Estimates, from a fitted model

For each compound: ML-estimated rigidity modulus [GPa]; ML-estimated volume per atom [Å³ per atom]
VLaSi3 = 79 17.75
SrMg2As2 = 38 25.0
Ga2Re = 90 16.04
AlAg2F5 (P4/mmm) = 19 13.14
Si0.9Ge0.1O2 = 42 12.76
V0.8Fe0.2Ni1.97 = 90 11.34
Sn0.768Pb0.032Co6.32Mo0.88 = 77 12.23
Ga2CaLi2Ba4O9 = 46 15.10
Co2.48Fe0.52O4 = 72 9.71
ReTl2SrClO7 = 18 17.38
Nb6Pr14Cs3O36 = 53 15.52
Cu11V3 (Amm2) = 55 12.23
CrGe2 = 90 14.39
MoFeHf = 71 15.92
YTe2 = 29 28.7
Cr3Ta = 110 13.48
Al0.8Ni0.15Co6.17W0.88 = 100 11.52
Fe0.73Ir0.27 = 78 12.97
PS2 = 9 24.1
Zn2SiSe4 = 25 23.4
Au2O2.1Se0.9 = 14 16.27
Al2Pr2BaO7 = 100 12.47
Mn0.99Pd0.01Cl2 = 12 23.4
AlYBa2S5 = 28 25.9